Surrogate-model predictions

ML-estimated r2SCAN+rVV10 predicts that TiN(001) on B-ended VB2(0001) (aluminium diboride structure) (remark: this method has passed no lab check, and failed one on pairs that react) has a work of separation of 2.61 J/m².
ML-estimated r2SCAN+rVV10 predicts that bcc Nb(111) on tetragonal BiOBr(001) (remark: this method failed a lab check: work of separation) has a work of separation of 0.93 J/m².